Surrogate-model predictions

ML-r²SCAN+rVV10 run on cubic PbTiO3(110) with a CuGaS2(101) overlayer finished: ideal work of separation = 0.79 J m-2
ML-r²SCAN+rVV10 run on Pnma MoGe2(001) on Fm-3m TbTe(100) finished: ideal work of separation = 1.7 J m-2
ML-r²SCAN+rVV10 run on ErMg(110) with a ZrW2(110) overlayer finished: ideal work of separation = 3.6 J m-2
ML-r²SCAN+rVV10 run on P-3m1 Sb2Te(0001) on P-62m Pd2Si(0001) finished: ideal work of separation = 1.26 J m-2
ML-r²SCAN+rVV10 run on Fe2B(001) with a Ta2Se3(10-1) overlayer finished: ideal work of separation = 1.66 J m-2
ML-r²SCAN+rVV10 run on Al(111) on a HfSiO4(101) substrate (remark: this method failed a lab check: a work of adhesion's change between two substrates) finished: ideal work of separation = 1.24 J m-2
ML-r²SCAN+rVV10 run on In6WO12(11-20) with a Rh(110) overlayer (remark: this method failed a lab check: work of separation) finished: ideal work of separation = 1.93 J m-2
ML-r²SCAN+rVV10 run on Be(0001) with a ScRh3(100) overlayer finished: ideal work of separation = 4.89 J m-2
ML-r²SCAN+rVV10 run on Li2CeP2(0001) with a Zr2Se(010) overlayer (remark: this method failed a lab check: work of separation) finished: ideal work of separation = 1.55 J m-2
ML-r²SCAN+rVV10 run on Sc2O2S(0001) with an Ir(110) overlayer (remark: this method failed a lab check: work of separation) finished: ideal work of separation = 1.5 J m-2
ML-r²SCAN+rVV10 run on AlAs(110) with a Ru5Si3(110) overlayer (remark: this method failed a lab check: work of separation) finished: ideal work of separation = 2.79 J m-2
ML-r²SCAN+rVV10 run on LaNi2(100) with a CoSn2(101) overlayer finished: ideal work of separation = 2.43 J m-2